Machine-learning estimates, not calculations

hexagonal Zr(10-11)/hexagonal Ti$_2$GaC(10-10)
functional: ML-predicted r²SCAN+rVV10
work of separation (WoS): 2.93 J/m2

orthorhombic Ca$_2$SnO$_4$(101)/cubic Li$_2$AgSb(110)
functional: ML-predicted r²SCAN+rVV10
work of separation (WoS): 1.2 J/m2

cubic TiC(100)/cubic Li$_3$Sb(100)
functional: ML-predicted r²SCAN+rVV10
remark: this method failed a lab check: work of separation
work of separation (WoS): 0.95 J/m2

cubic NaCl(100)/defect chalcopyrite ZnAl$_2$Se$_4$(001)
functional: ML-predicted r²SCAN+rVV10
work of separation (WoS): 0.5 J/m2

cubic MgAg(100)/hexagonal Hf(10-11)
functional: ML-predicted r²SCAN+rVV10
work of separation (WoS): 2.77 J/m2

fcc Ag(110)/hexagonal C(0001)
functional: ML-predicted r²SCAN+rVV10
work of separation (WoS): 0.47 J/m2

loellingite FeAs$_2$(001)/rhombohedral CsICl$_2$(01-12)
functional: ML-predicted r²SCAN+rVV10
work of separation (WoS): 1.02 J/m2

tetragonal CoPt(001)/tetragonal AgLaOS(001)
functional: ML-predicted r²SCAN+rVV10
remark: this method failed a lab check: work of separation
work of separation (WoS): 2.35 J/m2

tetragonal TaMoN(001)/tetragonal RuIn$_3$(001)
functional: ML-predicted r²SCAN+rVV10
remark: this method failed a lab check: work of separation
work of separation (WoS): 1.2 J/m2

cubic LaTe(100)/cubic Rb2PtCl6(100) stack
functional: ML-predicted r²SCAN+rVV10
remark: this method failed a lab check: work of separation
work of separation (WoS): 0.31 J/m2

cubic Yb(100)/C15 MgCu$_2$(100)
functional: ML-predicted r²SCAN+rVV10
work of separation (WoS): 2.09 J/m2

tetragonal CoGa$_3$(100)/cubic Ge(100)
functional: ML-predicted r²SCAN+rVV10
remark: this method failed a lab check: work of separation
work of separation (WoS): 1.9 J/m2